These calculated values have been blurred a little, so none is exact

Formula	System	Theory	Result
garnet Y3Al5O12	diffusion of interstitial Co, net charge 0, unpaired electrons: 1	approximate r2SCAN	3D migration energy barrier Em 0.56 eV
bixbyite scandia	migration of the Hf_Sc–V_Sc pair, doubly negative	approximate r2SCAN	3D migration energy barrier Em 3.17 eV
zinc-blende ZnS	migration of the Se_S–V_S pair, doubly positive	approximate r2SCAN	3D migration energy barrier Em 1.68 eV
monoclinic zirconium dioxide	diffusion of interstitial Na, singly positive	approximate r2SCAN	Em in the (-1 0 2) plane 2.6 eV